Approximate values: calculated results with some random noise added.

Density functional theory with approximate DFT-HSE06 puts the pairing energy for Fermi level at the valence band maximum (positive means attraction) for an Al<sub>Si</sub>-V<sub>Si</sub> pair in 3C-silicon carbide (remark: Al_Si–v_Si(+1) can rearrange into a lower defect; Al_Si–v_Si can rearrange into a lower defect; Al_Si(0) may not be converged; v_Si(+1) can rearrange into a lower defect; v_Si can rearrange into a lower defect) at -0.2 eV.
Result for a V<sub>O</sub>-H<sub>i</sub> pair in sapphire (aluminum oxide), approximate DFT-HSE06 level, pairing energy for Fermi level at the valence band maximum (positive means attraction): about -0.20 eV.
Going by approximate DFT-HSE06, the pairing energy for (Be<sub>Al</sub>-Mg<sub>Al</sub>)<sup>+1</sup> from Be<sub>Al</sub><sup>0</sup> + Mg<sub>Al</sub><sup>0</sup> + h⁺ (positive means attraction) for a Be<sub>Al</sub>-Mg<sub>Al</sub> pair in wurtzite aluminum nitride should be 0.28 eV.
Note on a vacancy of Si next to interstitial H in HfSiO4 (I41/amd) (remark: v_Si(-4) may not be converged; v_Si can rearrange into a lower defect): pairing energy for Fermi level in the middle of the gap (positive means attraction) with approximate DFT-HSE06 is about 4.0 eV.
Q: What is the approximate DFT-r2SCAN pairing energy for (K<sub>Sn</sub>-N<sub>O</sub>)<sup>-2</sup> from K<sub>Sn</sub><sup>-1</sup> + N<sub>O</sub><sup>-1</sup> (positive means attraction) for K on Sn's site next to N on O's site in α-SnO (P4/nmm)? A: about -0.8 eV.
The value we adopt for the approximate PBE0 pairing energy for (Ca<sub>Al</sub>-Zn<sub>Al</sub>)<sup>0</sup> from Ca<sub>Al</sub><sup>0</sup> + Zn<sub>Al</sub><sup>0</sup> (positive means attraction) of a Ca<sub>Al</sub>-Zn<sub>Al</sub> pair in w-aluminum nitride is about 0.6 eV.
Based on approximate DFT-HSE06, the pairing energy for (N<sub>O</sub>-Cu<sub>i</sub>)<sup>+4</sup> from N<sub>O</sub><sup>+2</sup> + Cu<sub>i</sub><sup>+2</sup> (positive means attraction) for a N<sub>O</sub>-Cu<sub>i</sub> pair in baddeleyite-type hafnia is estimated at -0.9 eV.
If approximate DFT-HSE06 is used for a B<sub>C</sub>-B<sub>Si</sub> pair in 3C-silicon carbide, the resulting pairing energy for (B<sub>C</sub>-B<sub>Si</sub>)<sup>-2</sup> from B<sub>C</sub><sup>-1</sup> + B<sub>Si</sub><sup>-1</sup> (positive means attraction) is -0.76 eV.
Based on approximate DFT-HSE06, the pairing energy for (C<sub>N</sub>-F<sub>N</sub>)<sup>-1</sup> from C<sub>N</sub><sup>-1</sup> + F<sub>N</sub><sup>0</sup> (positive means attraction) for a C<sub>N</sub>-F<sub>N</sub> pair in hexagonal gallium(III) nitride is estimated at about 0.63 eV.
Method: approximate DFT-r2SCAN; property: pairing energy for (Zn<sub>Cu</sub>-Zn<sub>Cu</sub>)<sup>+2</sup> from Zn<sub>Cu</sub><sup>+1</sup> + Zn<sub>Cu</sub><sup>+1</sup> (positive means attraction); structure: a Zn<sub>Cu</sub>-Zn<sub>Cu</sub> pair in cuprite copper(I) oxide; value: -0.6 eV.
The approximate DFT-r2SCAN value of the pairing energy for (N<sub>O</sub>-V<sub>Al</sub>)<sup>0</sup> from N<sub>O</sub><sup>0</sup> + V<sub>Al</sub><sup>0</sup> (positive means attraction) for N on O's site next to a vacancy of Al in α-Al2O3 (R-3c) (remark: N_O–v_Al can rearrange into a lower defect; v_Al can rearrange into a lower defect) is 3.35 eV.
Estimated pairing energy for (F<sub>O</sub>-Sn<sub>Si</sub>)<sup>+1</sup> from F<sub>O</sub><sup>+1</sup> + Sn<sub>Si</sub><sup>0</sup> (positive means attraction) for a F<sub>O</sub>-Sn<sub>Si</sub> pair in alpha-quartz silicon dioxide (P3<sub>2</sub>21) (approximate PBE0): 0.31 eV.
If you need the pairing energy for (In<sub>Hf</sub>-Si<sub>Hf</sub>)<sup>+2</sup> from In<sub>Hf</sub><sup>+1</sup> + Si<sub>Hf</sub><sup>+1</sup> (positive means attraction) for an In<sub>Hf</sub>-Si<sub>Hf</sub> pair in m-hafnia (remark: the host may rearrange around In_Hf–Si_Hf(+2); the host may rearrange around In_Hf(+1)), approximate PBE0 gives 0.1 eV.
Checked the approximate DFT-r2SCAN pairing energy for (S<sub>O</sub>-Ti<sub>Ga</sub>)<sup>0</sup> from S<sub>O</sub><sup>0</sup> + Ti<sub>Ga</sub><sup>0</sup> (positive means attraction) for a S<sub>O</sub>-Ti<sub>Ga</sub> pair in beta-gallium(III) oxide and got about -0.31 eV.
